Read every value below as a machine-learned estimate of what the stated method would give, not as a calculation or measurement. Some random noise has been added.

The surrogate r2SCAN data give the interfacial segregation energy (energy at the preferred interface site, taking the semiconductor interior as zero) for the Pd2Ge/SiGe(001) interface with Au at an interstitial site (remark: an idealized interface) as about -2.73 eV.
Note that the surrogate r2SCAN+rVV10 relaxed work of separation (cost per unit area of detaching the film, with the impurity on the more favourable face) for Rh(111)/Ga2O3(010) (β-gallia structure) with Cr at 0.90 monolayer coverage between film and substrate (remark: this method failed a lab check: a work of adhesion's change between two substrates) is about 3.5 J/m2.
Our surrogate HSE06 estimate of the binding energy (cost of moving the two defects far apart, all species neutral) for La on the W sublattice and N at an interstitial site side by side in bulk 2H-WS2 is 1.0 eV.
Density functional theory with surrogate r2SCAN puts the segregation energy (negative when the best interface site is more stable than a site inside the semiconductor) for Li at an interstitial site at the junction of TaB2 (AlB2 type) and Si(111) (remark: an idealized interface) at -0.06 eV.
The short answer is that the surrogate r2SCAN dopant segregation energy (positive if the dopant prefers the semiconductor interior to every interface site) for a substitutional C atom where LaSi2 meets SiGe(110) (remark: an idealized interface) is about -1.04 eV.
As for the nearest-neighbour configuration of one W atom in place of a host Si atom and Bi substituting for Ge in SiGe, ordered as zinc blende (the real alloy is random), the complex binding energy (sum of the two neutral formation energies minus that of the neutral pair) with surrogate HSE06 comes out at 1.2 eV.
For TiAl-ended antiperovskite-type Ti3AlN(111) covered first with Ti impurities at 8.0e14 cm⁻² and then with Nb(110) (remark: this method has passed no lab check, and failed one on pairs that react), the surrogate r2SCAN+rVV10 relaxed work of separation (cost per unit area of detaching the film, with the impurity on the more favourable face) is about 3.6 J/m².
Estimated solute segregation energy (energy with the dopant at its preferred interface site less that with it in the semiconductor) for substitutional Sn on the Si site at the amorphous Si0.7Ge0.3O2/Si(001) interface (remark: an idealized interface; a learned potential made the glass) (surrogate r2SCAN): -0.2 eV.
As for Ni(111) bonded to RuO2(100) (rutile structure) with 0.36 ML of O in between (remark: not checked against measurements), the impurity-modified work of separation with surrogate r2SCAN comes out at 1.8 J/m2.
Here the pair binding energy for zinc-blende AlAs with Sb substituting for As sitting right next to the Ge-on-Al substitution (remark: all defects neutral) is given by surrogate HSE06 as about 0.5 eV.
The work of separation (relaxed, with the impurity staying on whichever surface gives the lower energy) for the In(101)/MgB2(10-11) (aluminium diboride structure) stack with S impurities at 1.2e15 cm⁻² between the layers (remark: this method has passed no lab check, and failed one on pairs that react), according to surrogate r2SCAN+rVV10, is about 1.7 J/m².
Within the surrogate HSE06 approximation, the defect-pair binding energy (all species neutral, positive for attraction) for Be occupying one Zr site with a single O vacancy as its nearest neighbour in ZrO2 takes the value about 5.8 eV.
For Ir(001) on zircon-type YVO4(100) with 1.0e15 atoms/cm² of Cl trapped beneath the film (remark: not checked against measurements), the separation energy per unit area (after relaxation, impurity kept on the side that minimizes the energy) expected from surrogate r2SCAN is 0.2 J/m2.
According to surrogate HSE06, the defect-pair binding energy (all species neutral, positive for attraction) for GaN (P63mc) with one Se atom in place of a host N atom sitting right next to Pt substituting for Ga equals 2.0 eV.
Q: What is the surrogate HSE06 pair binding energy for the Ga_Si substitutional defect as a nearest neighbour of Sn on the Zr sublattice in ZrSiO4 (remark: all defects neutral)? A: about 0.68 eV.
